# Predictions of a model fitted to DFT for possibly hypothetical materials (not calculations)

With ML-r²SCAN+U, we obtain for WNiSiO6 (C2, No. 5) a phonon free energy at 298 K of 61 meV atom⁻¹.
Calculations on BaNb4O6(001) on a LiF(100) substrate with ML-r²SCAN+rVV10 yield an interface dipole (ID) of 0.36 eV.